Calculated results with some random noise added

Mg(Hf)–Mg(Hf) in HfZrO4 (space group Pc, monoclinic) (an ordered alloy) was studied in approximate HSE06 (remark: the host may rearrange around Mg_Hf–Mg_Hf(0); the host may rearrange around Mg_Hf(0)), where its E_bind (neutral pair from neutral constituents, isolated defects minus complex) equals 2.05 eV.
C on Si's site next to Ge on Si's site in diamond cubic Si (space group Fd-3m) was studied in approximate HSE06, where its E_bind (E_F = E_v + E_g/2, isolated defects minus complex) equals -0.08 eV.
Within approximate HSE06, N(O)–Cl(O) in α-Al2O3 (space group R-3c, rhombohedral) (remark: the host may rearrange around Cl_O(-1)) is found to have an E_bind (n-type limit, E_F = E_c, isolated defects minus complex) of -0.08 eV.
Within approximate HSE06, Al on Si's site next to a vacancy of Si in 3C-SiC (space group F-43m) (remark: Al_Si–v_Si(+1) can rearrange into a lower defect; Al_Si–v_Si can rearrange into a lower defect; Al_Si(0) may not be converged; v_Si(+1) can rearrange into a lower defect; v_Si can rearrange into a lower defect) is found to have an E_bind ((Al(Si)-V(Si))¹⁺ from Al(Si)⁰ + V(Si)¹⁺, isolated defects minus complex) of 0.2 eV.
N(O)–Mg(Ga) in monoclinic Ga2O3 was studied in approximate HSE06, where its E_bind ((Mg(Ga)-N(O))²⁻ from Mg(Ga)¹⁻ + N(O)¹⁻, isolated defects minus complex) equals -0.86 eV.
Within approximate HSE06, F(i)–F(i) in alpha-quartz SiO2 (remark: the host may rearrange around F_i–F_i(0); F_i can rearrange into a lower defect) is found to have an E_bind ((F(i)-F(i))⁰ from F(i)⁰ + F(i)⁰, isolated defects minus complex) of 1.95 eV.
Within approximate HSE06, Sn(Ge)–Ga(Si) in zincblende SiGe (an ordered alloy) (remark: Sn_Ge(0) can rearrange into a lower defect) is found to have an E_bind (p-type limit, E_F = E_v, isolated defects minus complex) of -0.21 eV.
Within approximate HSE06, V(N)–In(Ga) in GaN is found to have an E_bind ((In(Ga)-V(N))²⁺ from In(Ga)⁰ + V(N)²⁺, isolated defects minus complex) of 0.65 eV.
V(O)–C(O) in baddeleyite-type HfO2 was studied in approximate HSE06, where its E_bind ((C(O)-V(O))²⁻ from C(O)²⁻ + V(O)⁰, isolated defects minus complex) equals 0.14 eV.
Within approximate HSE06, Mg(Ti)–Mg(Ti) in anatase TiO2 is found to have an E_bind ((Mg(Ti)-Mg(Ti))⁴⁻ from Mg(Ti)²⁻ + Mg(Ti)²⁻, isolated defects minus complex) of -0.38 eV.
Within approximate HSE06, Sn on Ge's site next to a vacancy of Ge in diamond-cubic Ge (space group Fd-3m) is found to have an E_bind ((Sn(Ge)-V(Ge))²⁻ from Sn(Ge)⁰ + V(Ge)²⁻, isolated defects minus complex) of 0.71 eV.
Within approximate HSE06, Zr(Y)–Hf(Y) in cubic Y2O3 (space group Ia-3, cubic) is found to have an E_bind (E_F = E_v + E_g/2, isolated defects minus complex) of -0.48 eV.
Within approximate HSE06, H(i)–Re(Mo) in 2H-MoS2 (space group P6_3/mmc, hexagonal) (remark: the donor level of Re_Mo is probably too deep) is found to have an E_bind ((Re(Mo)-H(i))²⁺ from Re(Mo)¹⁺ + H(i)¹⁺, isolated defects minus complex) of -1.05 eV.
H(i)–V(O) in HfSiO4 (space group I4_1/amd, tetragonal) was studied in approximate HSE06, where its E_bind ((V(O)-H(i))²⁻ from V(O)¹⁻ + H(i)¹⁻, isolated defects minus complex) equals 0.68 eV.
Within approximate HSE06, N(O)–La(Zr) in m-ZrO2 (remark: the host may rearrange around La_Zr–N_O(+5); La_Zr–N_O(+5) may not be converged) is found to have an E_bind ((La(Zr)-N(O))⁵⁺ from La(Zr)⁰ + N(O)⁵⁺, isolated defects minus complex) of 1.4 eV.
Within approximate HSE06, V(O)–N(O) in rhombohedral LaAlO3 (space group R-3c, rhombohedral) is found to have an E_bind (neutral pair from neutral constituents, isolated defects minus complex) of 2.09 eV.